Surrogate-model predictions for possibly hypothetical materials (not calculations):

Task: estimate the ML-r²SCAN+rVV10 result for FeHfTe in F$\bar{4}$3m.
Answer: effective mass of holes 1.21 mₑ

Q: What does ML-r²SCAN give for Ta$_{2}$AlC deposited on AlN (000$\bar{1}$)?
A: The interface energy per unit area is 1.18 J m-2.

Q: What does ML-r²SCAN give for glassy Fe$_{72}$P$_{15}$Si$_{13}$ (remark: a learned potential made the glass; the modulus is about 15% above a fully relaxed glass's)?
A: The modulus of elasticity in tension is 156 GPa.

Q: What does ML-r²SCAN give for (Hg,Mo)O$_{x}$-inserted amorphous SiO$_{2}$/HfO$_{2}$ (inserted cations: 50% Hg, 50% Mo) (remark: a learned potential made the glass; this method failed a lab check; the HfO2 is largely crystalline)?
A: The gate threshold voltage shift is -0.660 V.

Q: What does ML-r²SCAN give for the (10$\bar{1}$4) face of U$_{4}$As$_{3}$ in R$\bar{3}$m?
A: The WF is 3.16 eV.

Q: What does ML-r²SCAN give for Sc2Hf3Ir3Cu2Sn2Sb3 in Imm2?
A: The ion-clamped dielectric constant (r²SCAN) is 17.2.

Q: What does ML-DD-RSH-CAM give for a selenium monovacancy in Ge$_{4}$SeO$_{3}$ in P$\bar{1}$ (remark: further charges may be stable)?
A: The trap level E$_{t}$ − E$_{v}$ (−1/0) is 1.54 eV.

Task: estimate the ML-r²SCAN result for CsRb2InO3 in P41.
Answer: CBM effective mass 0.41 mₑ

Task: estimate the ML-r²SCAN+rVV10 with HSE06 band edges result for Y$_{2}$O$_{3}$ (110) covered by AuSn (0001) (remark: this method failed a lab check).
Answer: n-type SBH 2.18 eV

Q: What does ML-HSE06 give for ZnAl$_{2}$Po$_{4}$ in P$\bar{4}$2m?
A: The predicted E$_{g}$ is 1.05 eV.

Q: What does ML-r²SCAN give for the Gd–W antisite pair in Gd$_{2}$WO$_{6}$ in P4$_{2}$/mnm (charge: 0)?
A: The formation energy of a pair of neighbouring anti-site defects is 2.85 eV.

Task: estimate the ML-HSE06 with spin–orbit coupling result for the interface of GaAs$_{0.0625}$P$_{0.75}$Sb$_{0.1875}$ with ZnSe$_{0.625}$S$_{0.375}$ on Ge(110) (remark: this method failed a lab check).
Answer: valence band discontinuity ΔE$_{v}$ (positive if higher in GaAs$_{0.0625}$P$_{0.75}$Sb$_{0.1875}$) 1.09 eV

Task: estimate the ML-r²SCAN result for ordered Zn$_{0.5}$Cd$_{0.5}$O in R3.
Answer: bulk elastic modulus 119 GPa

Q: What does ML-r²SCAN give for Y$_{3}$PdSn$_{3}$Ge$_{2}$ in P$\bar{6}$2m?
A: The modulus of rigidity is 19.0 GPa.

Q: What does ML-r²SCAN give for amorphous SiO2/HfO2 with an oxide layer of 50% Al and 50% Tc (remark: a learned potential made the glass; this method failed a lab check; the HfO2 is largely crystalline)?
A: The gate threshold voltage shift is -0.043 V.

Task: estimate the ML-r²SCAN result for the (100) face of Fe$_{3}$Rh in Pm$\bar{3}$n.
Answer: r²SCAN adsorption energy of H -0.65 eV

Q: What does ML-r²SCAN+rVV10 with HSE06 band edges give for a perovskite CaSnO$_{3}$ (010)/SiC (110) (F$\bar{4}$3m) junction, fit 2?
A: The valence band discontinuity ΔE$_{v}$ (positive if higher in CaSnO$_{3}$) is -2.28 eV.

Q: What does ML-r²SCAN+U+rVV10 give for Sr$_{8}$V$_{7}$CrO$_{32}$ in P1?
A: The bulk elastic modulus is 70 GPa.

Task: estimate the ML-r²SCAN+rVV10 result for iridium monoboride in F$\bar{4}$3m.
Answer: bulk elastic modulus 244 GPa

Q: What does ML-r²SCAN+rVV10 with HSE06 band edges give for R-3m Ti5Al2C3(0001) on P21/c TaON(100) (remark: this method failed a lab check)?
A: The n-type SBH is 0.36 eV.

Task: estimate the ML-DD-RSH-CAM result for technetium-site molybdenum in Li$_{4}$RuTcO$_{6}$ in C2 (remark: further charges may be stable).
Answer: trap level E$_{t}$ − E$_{v}$ (−1/0) 2.63 eV

Q: What does ML-r²SCAN give for the (10$\bar{1}$) face of Ca$_{4}$Ni$_{2}$TeO$_{9}$ in C2/m?
A: The surface energy is 1.05 J m-2.

Q: What does ML-r²SCAN give for the (110) face of Sc$_{6}$FeP$_{2}$ in Pmc2$_{1}$?
A: The WF is 3.15 eV.

Q: What does ML-r²SCAN give for amorphous Al91Ti9 oxide (remark: a learned potential made the glass)?
A: The static dielectric constant ε$_{0}$ is 9.7.